Surrogate-model predictions

According to ML-r2SCAN+rVV10, the rutile-type SnO2(101)/Hf(0001) interface (remark: this method failed a lab check: a work of adhesion's change between two substrates) has an interfacial work of separation of 6.22 J/m2.
According to ML-r2SCAN+rVV10, the Al4CO4(110) (Cmc21)/CaI2(0001) (P-3m1) interface has an interfacial work of separation of 0.17 J/m2.
According to ML-r2SCAN+rVV10, Fm-3m PtIn2(110) on Pnma CaTiO3(100) (remark: this method failed a lab check: work of separation) has an interfacial work of separation of 0.73 J/m2.
According to ML-r2SCAN+rVV10, R-3m CaCN2(01-12) on Fm-3m LiCl(100) has an interfacial work of separation of 0.63 J/m2.